Read every value below as a machine-learned estimate of what the stated method would give, not as a calculation or measurement. Some random noise has been added.

In this work, the binding energy (energy released when two neutral defects form a neutral pair) for an extra Al atom between lattice sites with the Mg_B substitutional defect as its nearest neighbour in zinc-blende BAs at the ML-estimated HSE06 level is 2.9 eV.
The predicted association energy (energy released on pairing, with all species neutral) for Pt at an interstitial site with the Ta interstitial as its nearest neighbour in In0.5Ga0.5As, with In and Ga in alternate (001) planes (the real alloy is mostly random), using ML-estimated HSE06, is about 1.1 eV.
Evaluating the defect-pair binding energy for a defect pair in bulk hexagonal BN with an extra Cl atom between lattice sites next to a single In atom replacing B (remark: all defects neutral) with ML-estimated HSE06 gives 1.60 eV.
For the pair stabilization energy (energy saved by combining two neutral defects into a neutral complex) for a pair of adjacent defects in InP comprising the Ge_In substitutional defect and a single C atom replacing P, the ML-estimated HSE06 value is 1.02 eV.
What does ML-estimated HSE06 give for the defect binding energy (pair and separate parts all uncharged, positive means bound) of the V_O defect in hafnon, HfSiO4 after capturing interstitial Cu? 3.41 eV.
As for Cl occupying one O site and one Mn atom in an interstitial position in adjacent positions in the Al2O3 (C2/m) lattice, the complex binding energy (sum of the two neutral formation energies minus that of the neutral pair) with ML-estimated HSE06 comes out at -0.76 eV.
Density functional theory with ML-estimated HSE06 puts the binding energy (neutral pair relative to its separate neutral parts, positive if bound) for a single Te vacancy next to the Co_Zn substitutional defect in zinc-blende ZnTe at 0.6 eV.
The value we adopt for the ML-estimated HSE06 binding energy (separated minus paired, all defects neutral) of one Bi atom in place of a host C atom next to Mo at an interstitial site in 4H-SiC is about 0.9 eV.
Entry for SnO2 containing an interstitial F atom and B on the Sn sublattice as nearest neighbours: ML-estimated HSE06 pair dissociation energy (energy needed to split the neutral pair into isolated neutral defects) = 1.97 eV.
Turning to the 1NN complex of the Au-on-Mg substitution with the Ni_Mg substitutional defect in MgO (Fm-3m) (remark: all defects neutral), the ML-estimated HSE06 defect-pair binding energy amounts to about 4.41 eV.
